Machine-learning estimates, not calculations

[ML-r2SCAN+rVV10] Pd₂Ge(112̄1) (P6̄2m)/Ag₃Sn(001) (Pmmn): work of separation (WoS) = 2.08 J m⁻²
[ML-r2SCAN+rVV10] CuAu(101) on ThO2(110) (fluorite structure) (remark: this method failed a lab check: a work of adhesion's change between two substrates): interfacial cleavage energy = 0.98 J m⁻²
[ML-r2SCAN+rVV10] TiO(201̄) (C2/m)/Ba₂ZnO₃(001) (C2/c) (remark: this method failed a lab check: work of separation): work of separation (WoS) = 1.29 J m⁻²
[ML-r2SCAN+rVV10] MgI₂(0001) (P3̄m1)/ThS₂(001) (Pnma): work of separation (WoS) = 0.34 J m⁻²
[ML-r2SCAN+rVV10] LaSe(100) (Fm3̄m)/BaO₂(001) (I4/mmm) (remark: this method failed a lab check: work of separation): work of separation (WoS) = 0.89 J m⁻²
[ML-r2SCAN+rVV10] WN(101̄0) (P6̄m2)/TiO₂(100) (P4₂/mnm) (remark: this method failed a lab check: work of separation): work of separation (WoS) = 0.86 J m⁻²
[ML-r2SCAN+rVV10] Pm-3m TiRu(100) on P-3m1 PtTe2(0001): work of separation (WoS) = 2.2 J m⁻²
[ML-r2SCAN+rVV10] C2/m TaSb2(20-1) on P-3m1 Ti2O(01-11): work of separation (WoS) = 2.32 J m⁻²
[ML-r2SCAN+rVV10] R-3m Bi4Se3(0001) on R-3m RbLaSe2(11-20) (remark: this method failed a lab check: work of separation): work of separation (WoS) = 0.37 J m⁻²
[ML-r2SCAN+rVV10] BaTiO₃(110) (P4mm)/Cu₂ZnGeSe₄(001) (I4̄2m): work of separation (WoS) = 0.69 J m⁻²
[ML-r2SCAN+rVV10] P63/mmc Tc(0001) on P63/mmc Ti2AlC(0001): work of separation (WoS) = 5.17 J m⁻²
[ML-r2SCAN+rVV10] interface between Al₃Sc(111) and rock salt-type HfC(110) (remark: this method has passed no lab check, and failed one on pairs that react): interfacial cleavage energy = 4 J m⁻²
[ML-r2SCAN+rVV10] IrO₂(100) (P4₂/mnm)/Rb₂Se(110) (Fm3̄m) (remark: this method failed a lab check: work of separation): work of separation (WoS) = 1.22 J m⁻²
[ML-r2SCAN+rVV10] AuSn(101̄0) (P6₃/mmc)/MoS₂(0001) (P6₃/mmc) (remark: this method failed a lab check: work of separation): work of separation (WoS) = 0.46 J m⁻²
[ML-r2SCAN+rVV10] ZrN(100) (Fm3̄m)/SrSi₆N₈(100) (Imm2) (remark: this method failed a lab check: work of separation): work of separation (WoS) = 2.63 J m⁻²
[ML-r2SCAN+rVV10] P-3m1 HfTe2(0001) on P-3m1 Ag2BaS2(10-11) (remark: this method failed a lab check: work of separation): work of separation (WoS) = 0.41 J m⁻²
[ML-r2SCAN+rVV10] ZrH₂(101) (I4/mmm)/PdGe(101) (Pnma): work of separation (WoS) = 2.22 J m⁻²
[ML-r2SCAN+rVV10] RuAs₂(101) (Pnnm)/NaF(100) (Fm3̄m): work of separation (WoS) = 0.42 J m⁻²
[ML-r2SCAN+rVV10] P6/mmm AlB2(0001) on Fm-3m Li2Te(111) (remark: this method failed a lab check: work of separation): work of separation (WoS) = 0.51 J m⁻²
[ML-r2SCAN+rVV10] Pt₂Si(112) (I4/mmm)/InI(010) (Cmcm) (remark: this method failed a lab check: work of separation): work of separation (WoS) = 1.1 J m⁻²
[ML-r2SCAN+rVV10] MoC(101̄0) (P6̄m2)/ZnAl₂Se₄(001) (I4̄) (remark: this method failed a lab check: work of separation): work of separation (WoS) = 0.96 J m⁻²
[ML-r2SCAN+rVV10] TaGe₂(101̄1) (P6₂22)/NbGa₃(112) (I4/mmm): work of separation (WoS) = 2.5 J m⁻²
[ML-r2SCAN+rVV10] La(001) on SiO2(101) (α-cristobalite structure) (remark: this method failed a lab check: a work of adhesion's change between two substrates): interfacial cleavage energy = 0.26 J m⁻²
[ML-r2SCAN+rVV10] Ibam V6Si5(110) on R-3m SnSb2Te4(0001) (remark: this method failed a lab check: work of separation): work of separation (WoS) = 1.74 J m⁻²